Estimates, from a fitted model

Columns: ML-estimated formation enthalpy [eV per atom]; ML-estimated Debye temperature [K]; ML-estimated thermal expansion coefficient [ppm/°C]
Pnma BiS0.5Se0.5I is -0.38, 132, 22.0
AlPd<sub>3</sub> is -0.67, 325, 12.7
CuLuF4 is -3.3, 299, 11.8
O<sub>0.95</sub>Ni<sub>0.05</sub>H<sub>1.5</sub> (Fm-3m, #225) is -1.0, 415, 27.2
Ce<sub>2</sub>NiN<sub>3</sub> is -1.4, 420, 10.2
LiSmF<sub>4</sub> is -4.1, 370, 13.8
Al<sub>0.36</sub>NbCu<sub>1.64</sub> is -0.16, 369, 11.0
I4/mmm Cs(CuS)2 is -0.70, 211, 29.6